Every entry in this file is a machine-learned estimate of what the listed functional would return, not a calculated or measured result. Some random noise has been added.

Next is a vacancy with one Zn and three S on neighbouring lattice sites in α-Ge, where estimated hybrid DFT (HSE06) puts the total binding energy (energy released on assembling the neutral cluster from isolated neutral defects) at about 7.1 eV.
The relaxed separation work (lower of the values for leaving the impurity on the film or on the substrate) that estimated r²SCAN+rVV10 assigns to the Mo(110)/Na₂O(111) (antifluorite type) stack with C at 0.80 monolayer coverage between the layers (remark: this method failed a lab check: a work of adhesion's change between two substrates) is about 1.15 J m-2.
If estimated DFT (r2SCAN) is used for S at an interstitial site at the boundary between Si(100) and a film of Ga₀.₉Al₀.₁O₁.₅ (remark: an idealized interface; a learned potential made the glass), the resulting segregation energy (minimum dopant energy over interface sites minus its energy within the semiconductor) is -2.1 eV.
For reference, the estimated r²SCAN+rVV10 work of adhesion (energy per area to part the interface into relaxed surfaces, leaving the impurity where the energy is lower) for the Ba(110)/LaB₆(111) (calcium hexaboride type) junction incorporating C at a dose of 2.0e14 cm^-2 (remark: this method has passed no lab check, and failed one on pairs that react) is about 1.4 J m-2.
For the defect in diamond-cubic Ge (Fd-3m) made by adding the Ti interstitial to a vacancy whose nearest neighbours include one Bi (remark: all defects neutral), we find the estimated hybrid DFT (HSE06) interstitial-to-cluster binding energy to be 2.7 eV.
The pair binding energy (energy of the isolated neutral defects minus that of the neutral pair) for an added Cr atom on top of the layer in the first coordination shell of one Re atom in place of a host Mo atom in MoSe₂ monolayer, according to estimated hybrid DFT (HSE06), is 1.71 eV.
For Be on Zn's site next to Hf on Ga's site in InGaZnO4 (P2/m, an ordered alloy), estimated hybrid DFT (HSE06) gives the pairing energy for neutral defects (energy cost of separating the pair) as 0.58 eV.
The short answer is that the estimated DFT (r2SCAN) segregation energy per dopant atom for a substitutional Al atom where WNi₄ meets Si(110) (remark: an idealized interface) is about -0.92 eV.
When the Rh(111)/SrHfO₃(001) (orthorhombic perovskite type) junction incorporating N at 9.6 atoms per nm² (remark: this method failed a lab check: a work of adhesion's change between two substrates) is treated with estimated r²SCAN+rVV10, the relaxed work of adhesion is 0.6 J m-2.
[estimated DFT (r2SCAN)] The interfacial segregation energy for Al₀.₆Hf₀.₄O₁.₇ on SiGe(100) with interstitial Al at the interface (remark: an idealized interface; a learned potential made the glass) is -3.7 eV.
The estimated hybrid DFT (HSE06) number for the binding energy (neutral defects, > 0 is attractive) of Au on Si's site next to interstitial Li in zinc-blende SiGe (F-43m, an ordered alloy) is 1.27 eV.
The binding energy (positive if they attract) (between neutral defects) that estimated hybrid DFT (HSE06) assigns to Pd in an interstitial position complexed with Nb in an interstitial position (Pd_i–Nb_i) in α-tin monoxide (P4/nmm) is about 1.5 eV.
At the estimated hybrid DFT (HSE06) level, the binding energy (positive if they attract) (between neutral defects) for Te on Ge's site next to interstitial Zn in diamond-cubic Ge (Fd-3m) is 0.5 eV.
